Approximate values from a learned model for known or invented materials (not calculations):

Within ML-DFT-r2SCAN, PrSnGe (Cmcm) is found to have a bulk resistivity at room temperature of 26.3 uOhm cm.
Al4 Co3 Rh3 Sr2 (P4/mbm, no. 127) was studied in ML-DFT-r2SCAN, where its bulk resistivity at room temperature equals 33.5 uOhm cm.
Al5 Co4 Pt3 (P6̄2m, no. 189) was studied in ML-DFT-PBEsol, where its bulk resistivity at room temperature equals 23.2 uOhm cm.
As1 Hf4 P1 Sb2 (P3̄m1, no. 164) was studied in ML-DFT-PBEsol, where its bulk resistivity at room temperature equals 31.8 uOhm cm.
La4 Mg3 Sb8 Sn2 Zn6 (P3̄m1, no. 164) was studied in ML-DFT-r2SCAN, where its bulk resistivity at room temperature equals 59 uOhm cm.
Within ML-DFT-r2SCAN, Ga4 Ru2 Sm3 (C2/m, no. 12) is found to have a bulk resistivity at room temperature of 89 uOhm cm.
Ba1 P2 Rh2 (P4/nmm, no. 129) was studied in ML-DFT-r2SCAN, where its bulk resistivity at room temperature equals 58 uOhm cm.
Within ML-DFT-PBEsol, Co2 Ge3 Tb3 (Cmcm, no. 63) is found to have a bulk resistivity at room temperature of 79 uOhm cm.